Calculated results with some random noise added

1. monoclinic hafnia, hafnium-site indium neighboring hafnium-site lutetium: approximate HSE06 hybrid DFT (remark: the host may rearrange around In_Hf–Lu_Hf(0)) binding energy (positive if they attract) (between neutral defects) 1.39 eV
2. zinc-blende InP (F-43m), O on P's site next to a vacancy of In: approximate HSE06 hybrid DFT (remark: O_P–v_In can rearrange into a lower defect; v_In(0) can rearrange into a lower defect; the host may rearrange around v_In(0); v_In can rearrange into a lower defect) binding energy (positive if they attract) (between neutral defects) 2.11 eV
3. monoclinic zirconium dioxide, zirconium-site magnesium neighboring zirconium-site tantalum: approximate HSE06 hybrid DFT binding energy (positive if they attract) (Mg_Zr(-2) + Ta_Zr(+1) → Mg_Zr–Ta_Zr(-1)) 0.21 eV
4. β-Si3N4 (P63/m), Si on N's site next to Ti on Si's site: approximate HSE06 hybrid DFT binding energy (positive if they attract) (Fermi level at mid-gap) 0.8 eV
5. InGaZnO$_{4}$ (IGZO) (P2/m, monoclinic), zinc-on-gallium antisite neighboring a zinc-on-gallium antisite, modeled as an ordered alloy: approximate HSE06 hybrid DFT binding energy (positive if they attract) (Zn_Ga(0) + Zn_Ga(+1) → Zn_Ga–Zn_Ga(+1)) 0.46 eV
6. rhombohedral LAO, oxygen-site fluorine neighboring aluminum-site hafnium: approximate HSE06 hybrid DFT binding energy (positive if they attract) (between neutral defects) -0.8 eV
7. MgO (magnesium oxide), magnesium-site scandium neighboring magnesium-site titanium: approximate HSE06 hybrid DFT binding energy (positive if they attract) (Sc_Mg(+1) + Ti_Mg(+2) → Sc_Mg–Ti_Mg(+3)) -0.75 eV
8. AlN (aluminum nitride), nitrogen-site oxygen neighboring aluminum-site zirconium: approximate HSE06 hybrid DFT binding energy (positive if they attract) (O_N(-1) + Zr_Al(0) → O_N–Zr_Al(-1)) 1.73 eV
9. ZnO (zinc oxide), zinc-site indium neighboring zinc-site tin: approximate HSE06 hybrid DFT binding energy (positive if they attract) (In_Zn(+1) + Sn_Zn(+2) → In_Zn–Sn_Zn(+3)) -0.6 eV
10. 4H-silicon carbide (P6$_{3}$mc, hexagonal), carbon-site phosphorus neighboring the nitrogen interstitial: approximate HSE06 hybrid DFT (remark: N_i can rearrange into a lower defect) binding energy (positive if they attract) (Fermi level at the valence band's top) -0.72 eV
11. HfSiO4 (I41/amd), N on O's site next to a vacancy of O: approximate HSE06 hybrid DFT binding energy (positive if they attract) (N_O(+1) + v_O(+2) → N_O–v_O(+3)) -0.38 eV
12. low quartz (silica), oxygen-site carbon neighboring silicon-site zirconium: approximate HSE06 hybrid DFT (remark: C_O–Zr_Si(-1) has rearranged away from the named sites) binding energy (positive if they attract) (C_O(-1) + Zr_Si(0) → C_O–Zr_Si(-1)) 0.33 eV
13. zircon-type ZrSiO$_{4}$, silicon-site phosphorus neighboring a missing oxygen atom: approximate HSE06 hybrid DFT binding energy (positive if they attract) (P_Si(+1) + v_O(0) → P_Si–v_O(+1)) 1.37 eV
14. molybdenite (molybdenum disulphide) (P6$_{3}$/mmc, hexagonal), molybdenum-site niobium neighboring sulfur-site oxygen: approximate HSE06 hybrid DFT binding energy (positive if they attract) (Nb_Mo(-1) + O_S(0) → Nb_Mo–O_S(-1)) -0.09 eV
15. rutile SnO2 (P42/mnm), F on O's site next to N on O's site: approximate HSE06 hybrid DFT binding energy (positive if they attract) (between neutral defects) 1.28 eV
16. GaN (gallium nitride), gallium-site aluminum neighboring nitrogen-site phosphorus: approximate HSE06 hybrid DFT binding energy (positive if they attract) (Al_Ga(0) + P_N(+1) → Al_Ga–P_N(+1)) -0.28 eV